Estimates for ideal, clean interfaces

We ran surrogate r²SCAN+rVV10 on Li3Sb(111) deposited on CoF2(100) and found that its interface separation energy is 1.19 J m-2.

When Cu3Au(111) bonded to HfO2(001) (baddeleyite type) is calculated with surrogate r²SCAN+rVV10 (remark: this method failed a lab check: a work of adhesion's change between two substrates), the work of interfacial separation per unit area is 0.91 J m-2.

When Al4C3(0001) deposited on NaBr(100) is calculated with surrogate r²SCAN+rVV10, the interface separation energy is 0.33 J m-2.

When Ru(0001) deposited on LaRu2(111) is calculated with surrogate r²SCAN+rVV10, the interface separation energy is 3.28 J m-2.

When CoAl(110) deposited on Pt2Si3(0001) is calculated with surrogate r²SCAN+rVV10, the interface separation energy is 2.94 J m-2.

We ran surrogate r²SCAN+rVV10 on Pm-3m Sc3InN(110) on P4/mmm TiAl(001) and found that its interface separation energy is 2.17 J m-2.

We ran surrogate r²SCAN+rVV10 on TiRe(100) deposited on Tm2O2S(0001) (remark: this method failed a lab check: work of separation) and found that its interface separation energy is 2.57 J m-2.

We ran surrogate r²SCAN+rVV10 on PrCd(110) deposited on Ge(100) (remark: this method failed a lab check: work of separation) and found that its interface separation energy is 2 J m-2.

When TiAlN2(001) [rock salt (100)] deposited on CaO(100) is calculated with surrogate r²SCAN+rVV10 (remark: this method failed a lab check: work of separation), the interface separation energy is 1.25 J m-2.

We ran surrogate r²SCAN+rVV10 on I4/mmm Pt2Si(112) on C2/m Ga4GeO8(001) (remark: this method failed a lab check: work of separation) and found that its interface separation energy is 1.29 J m-2.

When P63/mmc Zr3Al3C5(0001) on Fm-3m SrF2(110) is calculated with surrogate r²SCAN+rVV10 (remark: this method failed a lab check: work of separation), the interface separation energy is 0.92 J m-2.

We ran surrogate r²SCAN+rVV10 on Ba(110) on VSi2(11−21) (C40 structure) (remark: this method has passed no lab check, and failed one on pairs that react) and found that its work of interfacial separation per unit area is 1.74 J m-2.

We ran surrogate r²SCAN+rVV10 on Ir3Si(001) deposited on Cu2ZnSnS4(100) (remark: this method failed a lab check: work of separation) and found that its interface separation energy is 2.73 J m-2.

We ran surrogate r²SCAN+rVV10 on TiSb2(112) deposited on Pt2Ge(11-21) and found that its interface separation energy is 2.32 J m-2.

We ran surrogate r²SCAN+rVV10 on P63/mmc Zr3Al3C5(0001) on Fddd Ag2SeO4(001) (remark: this method failed a lab check: work of separation) and found that its interface separation energy is 3.24 J m-2.

We ran surrogate r²SCAN+rVV10 on Cu2CdSiSe4(010) deposited on TlBiTe2(01-12) and found that its interface separation energy is 0.33 J m-2.

We ran surrogate r²SCAN+rVV10 on Nb3B2(100) deposited on Ti4O5(100) and found that its interface separation energy is 3.12 J m-2.

We ran surrogate r²SCAN+rVV10 on Pbcn V2C(111) on Im-3m Nb(100) and found that its interface separation energy is 4.6 J m-2.

We ran surrogate r²SCAN+rVV10 on Al5C3N(0001) deposited on Ba2CaWO6(101) and found that its interface separation energy is 1.05 J m-2.

When hexagonal YSi2(10-11) deposited on LiNbO2(0001) is calculated with surrogate r²SCAN+rVV10 (remark: this method failed a lab check: work of separation), the interface separation energy is 0.61 J m-2.

When Nb2B3(010) deposited on TbMg(110) is calculated with surrogate r²SCAN+rVV10, the interface separation energy is 2.81 J m-2.

When Nb5Te4(110) deposited on CsBr(110) is calculated with surrogate r²SCAN+rVV10 (remark: this method failed a lab check: work of separation), the interface separation energy is 0.31 J m-2.

When PrB6(111) deposited on AcOCl(001) is calculated with surrogate r²SCAN+rVV10 (remark: this method failed a lab check: work of separation), the interface separation energy is 0.37 J m-2.

We ran surrogate r²SCAN+rVV10 on Co2Si(100) deposited on NaYS2(10-14) (remark: this method failed a lab check: work of separation) and found that its interface separation energy is 1.71 J m-2.